Neither calculated nor measured, every value below is a machine-learned model's estimate of what the named method would find. Some random noise has been added.

For a defect pair in bulk 2H-WSe2 with interstitial Ru next to interstitial B, the binding energy (neutral pair relative to its separate neutral parts, positive if bound) at the ML-predicted HSE06 level of theory is 0.7 eV.
In this work, the neutral-state binding energy for the Mn-on-Sn substitution with a vacancy on the Sn sublattice as its nearest neighbour in rutile SnO2 at the ML-predicted HSE06 level is about 2.4 eV.
This section concerns monolayer MoSe2 with an adsorbed Cl atom sitting right next to an extra Li atom on the monolayer, whose neutral-pair binding energy (positive when the pair is more stable than its separate neutral parts) in ML-predicted HSE06 is 2.4 eV.
In ML-predicted HSE06, the pair binding energy (neutral charge states, negative if unbound) associated with one Fe atom in place of a host Sn atom immediately neighbouring interstitial S in SnO2 (P42/mnm) is about 2.89 eV.
The ML-predicted HSE06 result for the pair binding energy (neutral charge states, negative if unbound) of the nearest-neighbour pair of the Sn_Ca substitutional defect and a vacancy on the Ca sublattice in CaF2 is 7.2 eV.
Property: defect-defect binding energy; system: a pair of adjacent defects in fluorite CeO2 comprising substitutional Ru on the Ce site and substitutional Sr on the Ce site (remark: all defects neutral); ML-predicted HSE06 value: about 0.4 eV.
In this work, the defect binding energy (pair and separate parts all uncharged, positive means bound) for Zr occupying one In site with N on the As sublattice as its nearest neighbour in In0.5Ga0.5As, with In and Ga in alternate (001) planes (the real alloy is mostly random) at the ML-predicted HSE06 level is about 1.14 eV.
For the binding energy (cost of moving the two defects far apart, all species neutral) for the 1NN complex of one Cl atom in an interstitial position with one W atom in an interstitial position in diamond, the ML-predicted HSE06 value is 5.3 eV.
ML-predicted HSE06 | the 1NN complex of interstitial B with an extra Zn atom between lattice sites in C (Fd-3m) | pair binding strength (energy by which the neutral pair lies below its separate neutral constituents) | about 3.8 eV
In this work, the binding energy (cost of moving the two defects far apart, all species neutral) for the 1NN complex of C occupying one Se site with an extra Pt atom between lattice sites in zinc-blende ZnSe at the ML-predicted HSE06 level is 3.4 eV.
The table lists the ML-predicted HSE06 binding energy (separated minus paired, all defects neutral) for a single vanadium atom replacing Si adjacent to one Re atom in place of a host Zr atom in ZrSiO4 as about 3.9 eV.
Within ML-predicted HSE06, the complex binding energy (sum of the two neutral formation energies minus that of the neutral pair) for a defect pair in BN (P63/mmc) with one W atom in an interstitial position next to substitutional Ti on the B site comes to 1.93 eV.
As for one Nb atom in an interstitial position next to B substituting for Si in β-Si3N4, the neutral-state binding energy with ML-predicted HSE06 comes out at about 4.7 eV.
We consider the Ge_Ti substitutional defect as a nearest neighbour of the Co-on-Ti substitution in tetragonal SrTiO3, for which the ML-predicted HSE06 pair stabilization energy (energy saved by combining two neutral defects into a neutral complex) is about 0.4 eV.
The entry for a complex of an adsorbed S atom and one Fe atom adsorbed on the sheet at nearest-neighbour separation in monolayer MoSe2 records the ML-predicted HSE06 pair dissociation energy (energy needed to split the neutral pair into isolated neutral defects) as 2.46 eV.
The pair binding energy (neutral charge states, negative if unbound) obtained with ML-predicted HSE06 for a single F interstitial and the Se-on-O substitution side by side in MgO is 0.5 eV.
